Output of a DFT surrogate for known or invented materials (not simulated directly):

At the ML-r²SCAN level, Pb3Na4F10 (C2/c) shows an electron band mass of 1.11 m_e. According to ML-HSE06 with spin-orbit coupling where it matters, over all directions, Co4Y3LaS12 (Pm) has an electron band mass of 1.10 m_e. According to ML-r2SCAN+rVV10, Sn4SI6 (C2/m) has an electron band mass of 0.42 m_e. According to ML-r2SCAN+rVV10, InMg4PSe4 (P6_3mc) has an electron band mass of 0.236 m_e. According to ML-r2SCAN+rVV10, BaIn2PaBr8 (P2/m) has an electron band mass of 21.1 m_e. According to ML-r2SCAN+rVV10, Rb3AsS4 (rubidium thioarsenate) (Pnma) has an electron band mass of 1.04 m_e. According to ML-r2SCAN+rVV10, AmNaRb2Br6 (Fm-3m) has an electron band mass of 6.0 m_e. According to ML-r2SCAN+rVV10, Pu3NpRb4Se8 (P-3m1) has an electron band mass of 13.4 m_e. According to ML-r²SCAN, Sr2Mg(HfO4)2·6H2O (P2_1/c) has an electron band mass of 0.63 m_e. At the ML-r2SCAN+U level, Ga3Sc3Ca10O24F2 (P2_1/c) shows an electron band mass of 2.49 m_e. According to ML-r²SCAN, GeSiH3 (P-3) has an electron band mass of 0.39 m_e. According to ML-r2SCAN+rVV10, ZnMgRb2F6 (P4/mmm) has an electron band mass of 0.53 m_e.